Output of a DFT surrogate for materials that may not exist (not simulated directly)

1. InAl3Sb4 [P-43m]: ML-r2SCANh total (electronic + ionic) dielectric constant 12.0
2. triclinic LiN6Na5O12 [P-1, No. 2]: ML-hybrid DFT (HSE06) predicted electronic band gap 3.96 eV
3. NiB (010) (Cmcm)/CdCN2 (01-12) (R-3m) interface: ML-r2SCAN+rVV10 with HSE06 band edges (remark: this method failed a lab check) E_c − E_F at the interface 2.23 eV
4. tetragonal BaCo4LaP4 [P4/mmm, No. 123]: ML-DFT (r2SCAN) shear elastic modulus 58 GPa
5. trigonal C8Lu6Ta3(01-12) surface [P-3m1, No. 164]: ML-DFT (r2SCAN) specific surface energy 1.40 J/m²
6. C15H15F3O [P21]: ML-r2SCAN+rVV10 m_e* 6.6 m_e
7. CaTiSiO5 (100) (P21/c)/RbLuSe2 (0001) (R-3m) heterostructure: ML-r2SCAN+rVV10 with HSE06 band edges VBO (CaTiSiO5 − RbLuSe2) -4.22 eV
8. monoclinic Co3Mg2O8 [C2/m, No. 12]: ML-DFT (r2SCAN) effective hole mass 4.0 m_e